# Estimates from a network trained on simulations for materials that may not exist (not first-principles results)

ML-r2SCAN+rVV10 with HSE06 band edges predicts that monolayer WSe2 on a ZrC (100) electrode (remark: this method failed a lab check) has an electron barrier of 0.49 eV.

ML-r2SCAN gives TiRuPdAl [I-4m2] a plasma frequency of 4.36 eV.

ML-r2SCAN+rVV10 gives amorphous Ba11Te89 (remark: a learned potential made the glass) a Young's modulus of 20.5 GPa.

ML-r2SCAN gives Cu0.53La0.39P0.08 glass (remark: a learned potential made the glass) a formation energy of -0.32 eV/atom.

ML-r2SCAN with hybrid band edges gives amorphous Dy0.6Ge0.4O1.7 on InGaSb2 (remark: a learned potential made the glass; this method failed a lab check; 4f levels left out) an electron barrier of 2.40 eV.

ML-r2SCAN+rVV10 predicts that tetragonal Sn (100) on a hexagonal CuAlO2 (10-10) substrate (remark: this method failed a lab check) has a work of separation of 0.56 J/m².

ML-r2SCAN gives a dilute Si solute in Y [Fm-3m] a heat of solution from its element of -1.12 eV.

ML-r2SCAN+rVV10 predicts that As0.15Se0.85 glass (remark: a learned potential made the glass) has a density of 4.26 g/cm³.